Estimates, from a fitted model

Columns: ML-estimated band gap E_g [electronvolts]; ML-estimated polycrystalline bulk modulus [GPa]; ML-estimated mean atomic volume [Å^3]; ML-estimated formation enthalpy per atom [eV/atom]; ML-estimated melting point T_m [kelvins]
AuPO4 (C2/c) | 2.7 27.0 13.98 -1.5 820
ScAg3S3 | 1.5 64 19.63 -0.8 1200
K3Li3P2S7 | 3.7 22.4 23.2 -1.2 950
Se0.3Te0.7 | 0.71 19.3 31.0 -0.03 650
ordered Zn0.5Cd1.5SCl2 | 3.3 34.0 24.1 -1.2 940
K2Cd(GeO3)2 | 4.0 61 15.49 -1.9 1300
VBiS0.1Se1.9O8 | 2.3 46.0 13.77 -1.4 880
In0.06Ga0.94N | 3.0 191 11.73 -0.67 2100
K0.2Rb1.8TeBr6 | 2.1 15.1 35.0 -1.2 940
Na3Ta2InS11 | 2.2 25.7 23.3 -0.9 930
Cs2SnI4.7Cl1.3 | 1.6 10.1 41.6 -1.2 710
NaPrS2 | 3.3 44.2 24.4 -2.1 1800
Sb3Ir0.996Au0.004 | 0.31 115 24.7 -0.46 1500
Ir0.17Ru0.83S2 (Pa-3) | 1.3 192 14.77 -0.66 1800
Rb3In7Ge3Se6S12 | 2.7 23.9 27.7 -0.8 1100
Sr9Ga2O12 | 4.5 103 15.71 -2.9 2100
BaIn3AlSe7 | 2.3 33.6 28.3 -1.1 1300
Ag2SnTe3 | 0.23 36.0 32.1 -0.15 830
Ga0.95In0.05As | 1.3 72 22.9 -0.40 1400
Cs19Sb4H19C4Hg7S19 | 2.3 14.7 26.0 -0.61 650
OsAs4 | 0.29 138 18.15 -0.25 1400
Zn3(AsS4)2 | 2.4 32.9 22.1 -0.50 970
Pb0.93Sn0.07Se0.94Te0.06 | 0.15 51 29.0 -0.48 1300
N3.6Cl0.4H2F | 5.3 10.4 11.37 -0.08 250